CuBe2GaS4 (I-42m) was studied in ML-r2SCAN (remark: without LO-TO splitting), where its maximum zone-center phonon frequency (no LO-TO splitting) equals 550 cm^-1.